Values estimated by a neural network for materials that may not exist:

[ML-HSE] K₂MnWO₆ (space group R3): enthalpy of formation = -1.96 eV per atom
[ML-r²SCAN] ZrMn3CuSn (space group P4/mmm): enthalpy of formation = -0.13 eV per atom